Machine-learning estimates for materials that may not exist

[ML-r²SCAN with HSE06 band edges] Li2ZnSiS4 (space group I-4, #82), missing sulfur atom (remark: further charges may be stable): transition level above valence band (+1/0) = 1.6 eV
[ML-HSE] La2ZnPtO6 (space group P21/c, #14), platinum-on-zinc antisite defect (remark: further charges may be stable): transition level above valence band (+1/0) = 2.1 eV
[ML-r²SCAN+rVV10 with HSE06 band edges] C6H4N4S3Zn (space group P21/c, #14), missing hydrogen atom (remark: further charges may be stable): transition level above valence band (+1/0) = 1.6 eV
[ML-r²SCAN with HSE06 band edges] Sr(SCN)2 (space group C2/c, #15), oxygen substitutional on nitrogen (remark: further charges may be stable): transition level above valence band (+1/0) = 2.5 eV
[ML-DD-RSH-CAM] Bi2OS2 (space group P4/nmm), interstitial H (remark: further charges may be stable): transition level above valence band (+1/0) = 1.2 eV
[ML-DD-RSH-CAM] Mg6TiO8 (space group Fm-3m), Nb on Ti's site (remark: further charges may be stable): transition level above valence band (+1/0) = 5.3 eV
[ML-r²SCAN] HfO2 (space group Pca21), Nb on Hf's site (remark: further charges may be stable): transition level above valence band (+1/0) = 3.6 eV
[ML-HSE] MgTiN2 (space group I41/amd, #141), missing nitrogen atom (remark: further charges may be stable): transition level above valence band (+1/0) = 1.1 eV
[ML-DD-RSH-CAM] Ca3P6O6N8 (space group P-3, #147), nitrogen-on-oxygen antisite defect (remark: further charges may be stable): transition level above valence band (+1/0) = 1.0 eV
[ML-r²SCAN with HSE06 band edges] ScWN3 (space group R3c, #161), carbon substitutional on nitrogen (remark: further charges may be stable): transition level above valence band (+1/0) = 1.0 eV
[ML-HSE] Ca2LaNbO6 (space group R3), Eu on Ca's site (remark: further charges may be stable): transition level above valence band (+1/0) = 3.2 eV
[ML-DD-RSH-CAM] AgInS2 (space group Pna21), interstitial H (remark: further charges may be stable): transition level above valence band (+1/0) = 2.0 eV
[ML-HSE] TaAsO4 (space group Cc, #9), tungsten substitutional on tantalum (remark: further charges may be stable): transition level above valence band (+1/0) = 3.0 eV
[ML-r²SCAN with HSE06 band edges] BaHf(BSe3)2 (space group R-3c, #167), silicon substitutional on boron (remark: further charges may be stable): transition level above valence band (+1/0) = 1.1 eV
[ML-r²SCAN+rVV10 with HSE06 band edges] K2NaInGa2Se6 (space group Pmn21, #31), native selenium interstitial (remark: further charges may be stable): transition level above valence band (+1/0) = 0.5 eV
[ML-r²SCAN with HSE06 band edges] MgP2 (space group P43212, #96), silicon substitutional on phosphorus (remark: further charges may be stable): transition level above valence band (+1/0) = 0.4 eV
[ML-r²SCAN+rVV10 with HSE06 band edges] ordered ZnTe0.5Se0.5 (space group P-4m2, #115), titanium substitutional on zinc (remark: further charges may be stable): transition level above valence band (+1/0) = 1.0 eV
[ML-r²SCAN with HSE06 band edges] K3Y3Sb4 (space group Pmn21, #31), missing antimony atom (remark: further charges may be stable): transition level above valence band (+1/0) = 1.0 eV
[ML-DD-RSH-CAM] RbLiZrSe3 (space group P21/m, #11), strontium substitutional on rubidium (remark: further charges may be stable): transition level above valence band (+1/0) = 2.1 eV
[ML-HSE] GaAs (space group F-43m, #216), nickel substitutional on gallium (remark: further charges may be stable): transition level above valence band (+1/0) = 0.0 eV
[ML-r²SCAN with HSE06 band edges] ZrS2 (space group P21/c, #14), arsenic substitutional on sulfur (remark: further charges may be stable): transition level above valence band (+1/0) = 0.7 eV
[ML-DD-RSH-CAM] LaNb3O9 (space group C2/m), O vacancy (remark: further charges may be stable): transition level above valence band (+1/0) = 4.3 eV
[ML-HSE] Al2CTe (space group P-4m2, #115), missing aluminum atom (remark: further charges may be stable): transition level above valence band (+1/0) = 0.6 eV
[ML-r²SCAN with HSE06 band edges] Al3VO7 (space group R3, #146), oxygen-on-vanadium antisite defect (remark: further charges may be stable): transition level above valence band (+1/0) = 1.5 eV
[ML-HSE] Ba2ZrTiO6 (space group Fm-3m), interstitial Li (remark: further charges may be stable): transition level above valence band (+1/0) = 3.7 eV
[ML-r²SCAN with HSE06 band edges] ordered Hg0.5Mg0.5Se (space group I-42d, #122), selenium-on-mercury antisite defect (remark: further charges may be stable): transition level above valence band (+1/0) = 0.6 eV
[ML-HSE] Ag2GaAlS4 (space group I-4), Ni on Ga's site (remark: further charges may be stable): transition level above valence band (+1/0) = 0.0 eV
[ML-r²SCAN with HSE06 band edges] Al2CS (space group P-4m2, #115), phosphorus substitutional on carbon (remark: further charges may be stable): transition level above valence band (+1/0) = 1.1 eV
[ML-HSE] CdSnSbP (space group Cc), W on Sb's site (remark: further charges may be stable): transition level above valence band (+1/0) = 0.2 eV
[ML-HSE] Li4MoO5 (space group I4/m, #87), fluorine substitutional on oxygen (remark: further charges may be stable): transition level above valence band (+1/0) = 3.1 eV
[ML-DD-RSH-CAM] Mg3Sc10N12 (space group R3, #146), missing nitrogen atom (remark: further charges may be stable): transition level above valence band (+1/0) = 1.6 eV
[ML-HSE] RbDyHgTe3 (space group Cmcm), Te on Hg's site (remark: further charges may be stable; 4f levels left out): transition level above valence band (+1/0) = 0.3 eV